Y$_{2}$SbO$_{5}$ (010) surface in C2, from the bulk band edges
functional: ML-HSE06
ionisation energy: 5.36 eV

Ca3Hg2AsBr6O4 in P2/m
functional: ML-r2SCAN
electronic dielectric constant: 3.82

Y$_{2}$Sb$_{5}$Fe$_{4}$ in Fmmm
functional: ML-r2SCAN
elastic shear modulus: 27.4 GPa

Pd3In on amorphous SiO2
functional: ML-r2SCAN
remark: a learned potential made the glass; this method failed a lab check
effective work function: 4.48 eV

fcc palladium, dilute limit of Ag doping
functional: ML-r2SCAN
solution energy relative to the elemental solute: -0.01 eV

LiGaTeS in Cc
functional: ML-HSE06+D3
remark: without LO-TO splitting
highest optical phonon frequency at Γ: 393 cm-1

La$_{2}$(CN$_{2}$)NBr in Cmmm
functional: ML-r2SCAN+D4
predicted electronic band gap: 1.95 eV

Mn$_{4}$S$_{2}$C$_{3}$ (001) surface in P4/mmm
functional: ML-RPBE
E$_{ads}$ of HCOO (RPBE): 0.09 eV

InSe monolayer in contact with NbN(100)
functional: ML-r2SCAN+rVV10
ideal work of separation (unrelaxed): 1.52 J/m²

AgCd$_{2}$GaTe$_{4}$ (101) surface in I$\bar{4}$2m
functional: an ML model of the study of adsorption in HSE06 (starting from r2SCAN's structures)
Cl adsorption energy (HSE06): 0.14 eV

Ti(0001)–Sr-terminated orthorhombic perovskite-structured SrHfO$_{3}$(010) interface
functional: ML-r2SCAN+rVV10 with HSE06 band edges
n-type Schottky barrier: 1.14 eV

Y5S6 in C2/m, (001) surface
functional: ML-r2SCAN
workfunction: 3.07 eV

Ba2ScP2 in Ibam
functional: ML-r2SCAN
elastic shear modulus: 17.4 GPa

Pb$_{9}$TiO$_{11}$ in P4
functional: ML-r2SCAN and r2SCAN+rVV10
ε$_{s}$: 21.2

Pr$_{2}$O$_{2}$S(0001) on top of Ca$_{2}$GeO$_{4}$(100)
functional: ML-r2SCAN+rVV10 with HSE06 band edges
remark: 4f levels left out
valence band offset E$_{v}$(film) − E$_{v}$(substrate): 1.62 eV

CaS$_{3}$O$_{10}$ in P2$_{1}$/c
functional: ML-r2SCAN
remark: without LO-TO splitting
highest optical phonon frequency at Γ: 1411 cm-1

InGaSb (In content 12.5%)/MgSSe (Se content 81.25%) heterostructure (substrate: InP(001))
functional: ML-HSE06 + SOC
remark: this method failed a lab check
valence band offset E$_{v}$(first layer) − E$_{v}$(second layer): 2.54 eV

SbOCl in P212121, (101) surface
functional: ML-r2SCAN+D4
ionisation energy: 6.68 eV

Sr$_{3}$V$_{2}$O$_{8}$(0001) on top of As$_{2}$Te$_{3}$(001)
functional: ML-r2SCAN+rVV10 with HSE06 band edges
valence band offset E$_{v}$(film) − E$_{v}$(substrate): -1.92 eV

Ag$_{2}$SiSe$_{3}$ (10$\bar{1}$) surface in P$\bar{1}$
functional: ML-r2SCAN+rVV10
surface energy γ: 0.31 J/m²

largely disordered MgRu deposited on amorphous ZrO$_{2}$
functional: ML-r2SCAN
remark: a learned potential made the glass
work of separation W$_{sep}$ without relaxation: 3.68 J/m²

Sr$_{2}$Ca$_{5}$Sn$_{3}$N$_{2}$ in Cmmm
functional: ML-r2SCAN
elastic shear modulus: 38.5 GPa

RbLiGa2Br8 in R-3
functional: ML-r2SCAN+rVV10
elastic shear modulus: 7.4 GPa

Mo$_{3}$Tl deposited on amorphous HfO$_{2}$
functional: ML-r2SCAN
remark: a learned potential made the glass; this method failed a lab check
effective work function: 3.96 eV